Estimated by a model fitted to DFT

formula  functional  remark  work of separation [J m⁻²]
NbGe2(0001)/Sr(0001) stack  ML-r²SCAN+rVV10  -  1.88
film of Sc(0001) on VC(110)  ML-r²SCAN+rVV10  this method has passed no lab check, and failed one on pairs that react  5.29
Pt2Si3(0001)/YB2(10-11) stack  ML-r²SCAN+rVV10  -  3.11
P2/c ZnWO4(010) on R-3m CuGaO2(01-12)  ML-r²SCAN+rVV10  -  0.59